Estimates for ideal, clean interfaces

[ML-r2SCAN+rVV10] R-3m YOF(01-12) on R-3m Sb2Te3(0001): work of interfacial separation = 0.29 J/m^2
[ML-r2SCAN+rVV10] Pt3Si(10-1)/IrO2(100): work of interfacial separation = 2.59 J/m^2
[ML-r2SCAN+rVV10] Re(0001)/AgSbF6(110) (remark: this method failed a lab check: work of separation): work of interfacial separation = 1.23 J/m^2
[ML-r2SCAN+rVV10] RuO2(100)/PbTi3O7(100) (remark: this method failed a lab check: work of separation): work of interfacial separation = 0.51 J/m^2
[ML-r2SCAN+rVV10] α-W(110)/ZrGeO4(112) (remark: this method failed a lab check: work of separation): work of interfacial separation = 2.66 J/m^2
[ML-r2SCAN+rVV10] TiSi2(010) (Cmcm)/HfN(100): work of interfacial separation = 2.6 J/m^2
[ML-r2SCAN+rVV10] TiAl3(001)/HoN(100) (remark: this method failed a lab check: work of separation): work of interfacial separation = 2.02 J/m^2
[ML-r2SCAN+rVV10] I4/mcm RbN3(001) on F-43m BP(100): work of interfacial separation = 1.26 J/m^2
[ML-r2SCAN+rVV10] ZrS(001)/KZnF3(110) (remark: this method failed a lab check: work of separation): work of interfacial separation = 0.76 J/m^2
[ML-r2SCAN+rVV10] Pm-3m NbRh3(110) on Pm-3m ScPt(110): work of interfacial separation = 3.96 J/m^2
[ML-r2SCAN+rVV10] LaTe(100)/Mo3Te4(10-11): work of interfacial separation = 1.28 J/m^2
[ML-r2SCAN+rVV10] YPtSb(110)/SrNiF6(10-10): work of interfacial separation = 3 J/m^2
[ML-r2SCAN+rVV10] F-43m NiMnSb(111) on P-3m1 Zr5Te6(11-20): work of interfacial separation = 1.93 J/m^2
[ML-r2SCAN+rVV10] PdCoO2(01-12)/Ho(0001): work of interfacial separation = 4.28 J/m^2
[ML-r2SCAN+rVV10] Al(110)/WC(10-10): work of interfacial separation = 3.3 J/m^2
[ML-r2SCAN+rVV10] Ba2MgWO6(111)/InGaO3(0001): work of interfacial separation = 1.06 J/m^2
[ML-r2SCAN+rVV10] Ir(111)/B-terminated NbB2(0001) (remark: this method has passed no lab check, and failed one on pairs that react): work of separation (WoS) = 4.48 J/m^2
[ML-r2SCAN+rVV10] YPt3(100)/LaMg(110): work of interfacial separation = 4.07 J/m^2
[ML-r2SCAN+rVV10] Hf(0001) on NiGe(210) (MnP structure) (remark: this method has passed no lab check, and failed one on pairs that react): work of separation (WoS) = 3.41 J/m^2
[ML-r2SCAN+rVV10] NbGa3(001)/SrTiN2(001) (remark: this method failed a lab check: work of separation): work of interfacial separation = 1.69 J/m^2
[ML-r2SCAN+rVV10] rhombohedral LaAlO3(10-14)/cubic GaN(110): work of interfacial separation = 2.44 J/m^2
[ML-r2SCAN+rVV10] Hf5Si3(10-11)/YScO3(001) (remark: this method failed a lab check: work of separation): work of interfacial separation = 1.75 J/m^2
[ML-r2SCAN+rVV10] CuAu(101)/CaCO3(10−14) (remark: this method failed a lab check: a work of adhesion's change between two substrates): work of separation (WoS) = 0.64 J/m^2
[ML-r2SCAN+rVV10] VN(100)/Pt2Si(101): work of interfacial separation = 1.68 J/m^2